A fitted model's guesses for real and hypothetical materials:

With ML-r2SCAN, we obtain for Mg₃Ge (Pm-3m) a width of the largest phonon bandgap of 0 cm-1. With ML-r2SCAN+U, we obtain for Tl3Co(NO2)6 (Fm-3) a width of the largest phonon bandgap of 479 cm-1. With ML-r2SCAN+U, we obtain for FeP₂O₆ (P4₂/mnm) a width of the largest phonon bandgap of 91 cm-1. With ML-r2SCAN, we obtain for MgB₅O₇F₃ (Cmc2₁) a width of the largest phonon bandgap of 51 cm-1. With ML-r2SCAN, we obtain for Zn₂SnTiN₄ (I-4) a width of the largest phonon bandgap of 98 cm-1. Calculations on K₂Mn₃V₂O₈(CO₃) (P6₃/m) with ML-r2SCAN+U yield a width of the largest phonon bandgap of 393 cm-1. Calculations on Sc₂Se (P4/nmm) with ML-r2SCAN+rVV10 yield a width of the largest phonon bandgap of 0 cm-1. Calculations on CuTiNbO₅ (P2₁) with ML-r2SCAN yield a width of the largest phonon bandgap of 18 cm-1. With ML-r2SCAN+rVV10, we obtain for BaLaBS₄ (P2₁/m) a width of the largest phonon bandgap of 130 cm-1. Calculations on CdZnPF (P4/nmm) with ML-r2SCAN yield a width of the largest phonon bandgap of 13 cm-1. Calculations on CaSn(H₂AsO₂)₆ (R-3) with ML-r2SCAN+rVV10 yield a width of the largest phonon bandgap of 1353 cm-1. Calculations on Sr₂CuTaO₆ (Fm-3m) with ML-r2SCAN yield a width of the largest phonon bandgap of 116 cm-1. With ML-r2SCAN+U, we obtain for Na₂MgMoO₄ (Pmn2₁) a width of the largest phonon bandgap of 47 cm-1. Calculations on LaNiSi (P4/nmm) with ML-r2SCAN+rVV10 yield a width of the largest phonon bandgap of 47 cm-1. With ML-r2SCAN, we obtain for Zr₂CoPd₄Sb₄ (I-42m) a width of the largest phonon bandgap of 4 cm-1. With ML-r2SCAN, we obtain for ZnTiO₃ (R-3) a width of the largest phonon bandgap of 2 cm-1. Calculations on Zn₂Sn₂Sb₃P (C2) with ML-r2SCAN+rVV10 yield a width of the largest phonon bandgap of 75 cm-1. With ML-r2SCAN, we obtain for Cu₂ZnSnSe₂Te₂ (C2) a width of the largest phonon bandgap of 4 cm-1. Calculations on TaPd (Pmma) with ML-r2SCAN yield a width of the largest phonon bandgap of 0 cm-1. Calculations on InGaSe₃ (Cmc2₁) with ML-r2SCAN+rVV10 yield a width of the largest phonon bandgap of 7 cm-1. With ML-r2SCAN, we obtain for Na₂₂Ge₄S₉ (P1) a width of the largest phonon bandgap of 15 cm-1. Calculations on LiH₂SeI (Pmma) with ML-r2SCAN+rVV10 yield a width of the largest phonon bandgap of 1632 cm-1. Calculations on Co3B2Si3O12 (Ia-3d) with ML-r2SCAN+U yield a width of the largest phonon bandgap of 147 cm-1. Calculations on PdNb₂S₆ (C2/m) with ML-r2SCAN+rVV10 yield a width of the largest phonon bandgap of 0 cm-1.